Provenance: each value below was estimated by a machine-learned model emulating the named method, and none was calculated or measured. Some random noise has been added.

The table lists the estimated r2SCAN relaxed interfacial work of separation for an overlayer of Sn(100) on Co-ended FeSi-type CoSi(111) with 9.0 atoms/nm² of Al at the buried interface (remark: not checked against measurements) as 1.3 J/m2.
We report the estimated HSE06 binding energy (cost of moving the two defects far apart, all species neutral) for Bi substituting for Sn next to Re at a site normally held by Sn in SnO2 (P42/mnm) as 2.9 eV.
The estimated HSE06 number for the pair binding energy (energy of the isolated neutral defects minus that of the neutral pair) of the Ru_Al substitutional defect and the Si-on-La substitution in adjacent positions in the LaAlO3 lattice is about 0.78 eV.
The estimated r2SCAN number for the interfacial dopant segregation energy of the Pd_i defect at the SiGe(110) face beneath a layer of Pt (remark: an idealized interface) is about -2.00 eV.
